Estimated by a model fitted to DFT

[ML-DFT (r2SCAN)] tetragonal zirconium(IV) oxide (P42/nmc), Sb hopping between interstitial positions, 5+ charge state: migration barrier = 2.82 eV
[ML-estimated DFT (r2SCAN)] BAs (F-43m), N migration by the interstitial mechanism, zinc-blende, charge 0: migration barrier = 1.56 eV
[ML-predicted DFT (r2SCAN)] SrTiO3 (I4/mcm), Al migration by the interstitial mechanism, tetragonal, charge +1: migration barrier = 1.24 eV
[ML-DFT (r2SCAN)] monoclinic hafnium(IV) oxide (P21/c), vanadium hopping between interstitial positions, 1+ charge state: migration barrier = 2.72 eV
[ML-estimated DFT (r2SCAN)] ZnSe (zinc monoselenide), W hopping between interstitial positions, neutral charge state: migration barrier = 1.15 eV
[surrogate DFT (r2SCAN)] rutile germanium(IV) oxide (P42/mnm), Ga hopping between interstitial positions, 3+ charge state: migration barrier = 0.31 eV
[ML-estimated DFT (r2SCAN)] Y2O3 (Ia-3), P migration by the interstitial mechanism, bixbyite, charge -1: migration barrier = 1.4 eV
[ML-estimated DFT (r2SCAN)] Si (Fd-3m), Sc migration by the vacancy mechanism, diamond-cubic, on Si's site, paired with a vacancy of Si, charge -1: migration barrier = 2.04 eV